Values estimated by a neural network for known or invented materials.

When AuAl5Si4 (#115) is calculated with ML-r2SCAN meta-GGA, the bulk modulus is 89 GPa.
We ran ML-r2SCAN meta-GGA on BaAl6Pd5RhSe12O3 (P4mm) and found that its bulk modulus is 70 GPa.